Calculated results with some random noise added

compound  space group  system  method  remark  result
InP  F-43m  Al migration by the interstitial mechanism, zinc-blende, charge +1  approximate r2SCAN  -  migration barrier (in all three dimensions) 1.06 eV
monoclinic ZrO2  P21/c  Ca on Zr's site next to Ti on Zr's site  approximate HSE06  the host may rearrange around Ca_Zr–Ti_Zr(+1); a lower state of Ca_Zr–Ti_Zr(+1) may be missing; the host may rearrange around Ca_Zr–Ti_Zr(0)  transition level above valence band (+1/0) 1.08 eV
wurtzite GaN  P63mc  Al on Ga's site next to Sn on Ga's site  approximate HSE06  -  binding energy (positive if they attract) (Al_Ga(0) + Sn_Ga(+1) → Al_Ga–Sn_Ga(+1)) 0.28 eV
germanium oxide  No. 152  migration of the gallium interstitial, α-quartz, q=+1  approximate r2SCAN  The lowest form's or the saddle's largest moves, in the smaller cell and then in HSE06, add up to over 0.8 Å, so HSE06's value is less sure  migration barrier (along [0 0 1]) 1.34 eV
h-boron nitride  -  pair made of a magnesium-for-boron substitution and a carbon-for-nitrogen substitution  approximate HSE06  C_N–Mg_B(-1) has rearranged away from the named sites  binding energy (positive if they attract) (C_N(0) + Mg_B(-1) → C_N–Mg_B(-1)) 0.67 eV
C-type scandium(III) oxide  -  pair made of a zirconium-for-scandium substitution and a nitrogen-for-oxygen substitution  approximate HSE06  -  transition level above valence band (0/-2) 5.7 eV
B1 magnesia  -  pair made of a nitrogen-for-oxygen substitution and a boron-for-magnesium substitution  approximate HSE06  -  binding energy (positive if they attract) (between neutral defects) 4.98 eV
alpha-aluminium oxide  No. 167  pair made of a germanium-for-aluminum substitution and a calcium-for-aluminum substitution  approximate HSE06  -  transition level above valence band (+1/0) 1.05 eV
baddeleyite-type hafnium dioxide  -  pair made of a scandium-for-hafnium substitution and a scandium-for-hafnium substitution  approximate HSE06  the host may rearrange around Sc_Hf–Sc_Hf(+2); the host may rearrange around Sc_Hf(+1)  binding energy (positive if they attract) (Sc_Hf(+1) + Sc_Hf(+1) → Sc_Hf–Sc_Hf(+2)) 1.2 eV
wurtzite beryllia  -  pair made of a beryllium-site vacancy and a beryllium-site vacancy  approximate HSE06  v_Be–v_Be(+1) can rearrange into a lower defect; the host may rearrange around v_Be–v_Be(+1); v_Be–v_Be can rearrange into a lower defect  binding energy (positive if they attract) (v_Be(0) + v_Be(+1) → v_Be–v_Be(+1)) 0.78 eV
hafnium orthosilicate  No. 141  pair made of an yttrium-for-hafnium substitution and a lanthanum-for-hafnium substitution  approximate HSE06  -  binding energy (positive if they attract) (La_Hf(-1) + Y_Hf(-1) → La_Hf–Y_Hf(-2)) -0.56 eV
A-lanthanum(III) oxide  -  pair made of a lanthanum-site vacancy and a nitrogen-for-oxygen substitution  approximate HSE06  the host may rearrange around N_O–v_La(0); the host may rearrange around N_O(+3); N_O(+3) may not be converged  binding energy (positive if they attract) (N_O(+3) + v_La(-3) → N_O–v_La(0)) 2.85 eV
4H-carborundum  -  pair made of a hydrogen interstitial defect and a beryllium-for-silicon substitution  approximate HSE06  -  binding energy (positive if they attract) (Fermi level at the conduction band's bottom) 0.48 eV
nickel disilicide  No. 225  migration of the nitrogen interstitial, fluorite-type  approximate r2SCAN  The final single points moved r2SCAN's barrier by +0.14 eV, so it depends on the k-points, or on which electronic state a run finds  migration barrier (in all three dimensions) 0.16 eV
disilicon dinitride oxide  No. 36  migration of the hydrogen interstitial, orthorhombic, q=+1  approximate r2SCAN  -  migration barrier (along [0 0 1]) 1.09 eV
diamond-cubic germanium  -  pair made of arsenic at a substitutional site and arsenic at a substitutional site  approximate HSE06  -  binding energy (positive if they attract) (between neutral defects) 0.16 eV
tantalum metal  No. 229  V_Ta-mediated Al_Ta diffusion, bcc  approximate r2SCAN  -  migration barrier (in all three dimensions) 0.5 eV
monoclinic gallia  -  pair made of an oxygen-site vacancy and a zinc-for-gallium substitution  approximate HSE06  -  transition level above valence band (+1/-1) 3.01 eV
cubic yttrium(III) oxide  No. 206  pair made of a fluorine-for-oxygen substitution and a fluorine-for-oxygen substitution  approximate HSE06  -  transition level above valence band (-1/-2) 5.84 eV
zinc-blende cadmium(II) telluride  No. 216  pair made of a tellurium-site vacancy and a gallium-for-cadmium substitution  approximate HSE06  -  binding energy (positive if they attract) (Ga_Cd(+1) + v_Te(+2) → Ga_Cd–v_Te(+3)) -1.02 eV
CuAu-I ordered InGaAs₂  -  pair made of a tin-for-indium substitution and a silicon-for-indium substitution, long-range-ordered alloy  approximate HSE06  -  binding energy (positive if they attract) (Fermi level at the valence band's top) -0.68 eV
low quartz (silicon dioxide)  -  pair made of a hydrogen interstitial defect and a fluorine-for-oxygen substitution  approximate HSE06  -  binding energy (positive if they attract) (F_O(-1) + H_i(-1) → F_O–H_i(-2)) -0.42 eV
β-trisilicon tetranitride  No. 176  pair made of antisite silicon on the nitrogen sublattice and an oxygen-for-nitrogen substitution  approximate HSE06  some electrons of O_N–Si_N(-4) may be the host's own; O_N–Si_N(-4) may not be converged  transition level above valence band (-2/-4) 5.47 eV
molybdenum(IV) sulfide  No. 194  migration of the beryllium interstitial, bulk 2H, q=+2  approximate r2SCAN  -  migration barrier (within the (0 0 1) plane) 0.81 eV
diamond cubic Si  Fd-3m  Al on Si's site next to Au on Si's site  approximate HSE06  -  transition level above valence band (0/-1) 0.17 eV
wurtzite aluminium nitride  No. 186  pair made of an yttrium-for-aluminum substitution and a sulfur-for-nitrogen substitution  approximate HSE06  -  binding energy (positive if they attract) (S_N(0) + Y_Al(0) → S_N–Y_Al(0)) -0.09 eV
rhombohedral LaAlO3  R-3c  vacancy of O next to interstitial H  approximate HSE06  the atom fills the vacancy  binding energy (positive if they attract) (Fermi level at the conduction band's bottom) 1.69 eV
strontium titanium oxide  No. 140  migration of the antimony interstitial, tetragonal, q=+3  approximate HSE06  At the highest saddle the closed shell isn't the lowest electronic state  migration barrier (in all three dimensions) 2.24 eV
InGaZnO4  P2/m  Sn on Ga's site next to a vacancy of In, an ordered alloy  approximate HSE06  Sn_Ga–v_In(-2) can rearrange into a lower defect; Sn_Ga–v_In can rearrange into a lower defect  binding energy (positive if they attract) (Sn_Ga(+1) + v_In(-3) → Sn_Ga–v_In(-2)) 0.71 eV
C  Fd-3m  As on C's site next to As on C's site  approximate HSE06  -  binding energy (positive if they attract) (Fermi level at mid-gap) -3.69 eV
hafnium zirconate  No. 7  pair made of a tantalum-for-hafnium substitution and a nitrogen-for-oxygen substitution, long-range-ordered alloy  approximate HSE06  -  binding energy (positive if they attract) (N_O(-1) + Ta_Hf(-1) → N_O–Ta_Hf(-2)) 0.13 eV
gallium(III) antimonide  No. 216  V_Ga-mediated Fe_Ga diffusion, zinc-blende, q=-3, unpaired electrons: 5  approximate r2SCAN  -  migration barrier (in all three dimensions) 1.8 eV